## Al0.0625Ga0.9375As0.5P0.5/Hg0.1875Zn0.6875Mg0.125Se on InP(110)
ML-HSE06 + SOC results
remark: this method failed a lab check
hole barrier from the first layer into the second: 0.7 eV